Machine-learning estimates, not calculations

compound	method	remark	work of separation [J/m²]
Fdd2 Ag2O3(010) on C2/m SrBi2O4(100)	ML-r2SCAN+rVV10	-	0.97
I41/amd WB(001) on I41/amd HfSiO4(100)	ML-r2SCAN+rVV10	this method failed a lab check: work of separation	1.19
monoclinic In2Ge2O7(110) on cubic NaCl(110)	ML-r2SCAN+rVV10	-	0.79
Cmcm HfTe5(021) on Fm-3m Li3Sb(110)	ML-r2SCAN+rVV10	this method failed a lab check: work of separation	0.65
cubic PdCu3(100) on cubic K(100)	ML-r2SCAN+rVV10	-	1.27
hexagonal TiB2(10-11) on orthorhombic YGe(010)	ML-r2SCAN+rVV10	-	2.71
cubic Co2FeAl(110) on cubic Y2Ti2O7(110)	ML-r2SCAN+rVV10	this method failed a lab check: work of separation	1.06
Pm-3m LaSn3(100) on R-3c AlF3(01-12)	ML-r2SCAN+rVV10	this method failed a lab check: work of separation	0.84
tetragonal TaO2(100) on cubic NbO(100)	ML-r2SCAN+rVV10	-	2.22
cubic TbHg(110) on orthorhombic RbO(001)	ML-r2SCAN+rVV10	this method failed a lab check: work of separation	0.4
tetragonal TiAl3(001) on monoclinic Cu2GeSe3(010)	ML-r2SCAN+rVV10	this method failed a lab check: work of separation	2.11
Pnma HfSi(001) on C2/m Sc2Si2O7(110)	ML-r2SCAN+rVV10	this method failed a lab check: work of separation	1.17